ML-HSE06 with spin–orbit coupling gives AlAs0.125P0.875/Al0.5625Ga0.4375As0.6875Sb0.3125 on In0.0625Al0.9375As(001) a predicted band gap Eg of AlAs0.125P0.875 of 1.80 eV.
ML-HSE06 with spin–orbit coupling predicts that GaAs0.6875Sb0.3125/In0.3125Al0.3125Ga0.375P on GaAs(001) has a predicted band gap Eg of GaAs0.6875Sb0.3125 of 0.90 eV.
ML-HSE06 with spin–orbit coupling gives an InGaAs (In content 62.5%)/In0.1875Al0.5Ga0.3125P0.1875Sb0.8125 heterostructure, coherently strained to (001)-oriented In0.375Al0.625As a predicted band gap Eg of In0.625Ga0.375As of 0.540 eV.
ML-HSE06 with spin–orbit coupling gives an InGaAs (In content 37.5%)/AlGaSb (Al content 37.5%) heterostructure, coherently strained to (001)-oriented GaSb a predicted band gap Eg of In0.375Ga0.625As of 0.225 eV.
ML-HSE06 with spin–orbit coupling predicts that In0.25Ga0.75As0.75Sb0.25/In0.5Al0.5As0.0625P0.9375 on InP(001) has a predicted band gap Eg of In0.25Ga0.75As0.75Sb0.25 of 0.529 eV.
ML-HSE06 with spin–orbit coupling gives an In0.4375Ga0.5625As0.1875Sb0.8125/AlSb heterostructure, coherently strained to (001)-oriented InP a predicted band gap Eg of In0.4375Ga0.5625As0.1875Sb0.8125 of 0.317 eV.
ML-HSE06 with spin–orbit coupling predicts that an InAlAs (In content 93.75%)/InGaP (In content 37.5%) heterostructure, coherently strained to (001)-oriented In0.625Ga0.375Sb has a predicted band gap Eg of In0.9375Al0.0625As of 0.151 eV.
ML-HSE06 with spin–orbit coupling predicts that an InGaP (In content 50%)/In0.25Ga0.75As0.5625Sb0.4375 heterostructure, coherently strained to (001)-oriented In0.375Ga0.625As has a predicted band gap Eg of In0.5Ga0.5P of 1.56 eV.
ML-HSE06 with spin–orbit coupling gives a CdSSe (Se content 87.5%)/Hg0.4375Cd0.5625S0.625Se0.375 heterostructure, coherently strained to (001)-oriented InP a predicted band gap Eg of CdS0.125Se0.875 of 1.39 eV.
ML-HSE06 with spin–orbit coupling gives a Ge/SiGe (Ge content 46.875%) heterostructure, coherently strained to (001)-oriented Sn a predicted band gap Eg of Ge of 0.108 eV.
ML-HSE06 with spin–orbit coupling predicts that Si/Al0.3125Ga0.6875As0.8125Sb0.1875 on Ge(110) has a predicted band gap Eg of Si of 0.91 eV.
ML-HSE06 with spin–orbit coupling predicts that a Hg0.125Zn0.8125Mg0.0625Se/In0.1875Ga0.8125As0.5P0.5 heterostructure, coherently strained to (001)-oriented GaAs has a predicted band gap Eg of Hg0.125Zn0.8125Mg0.0625Se of 1.88 eV.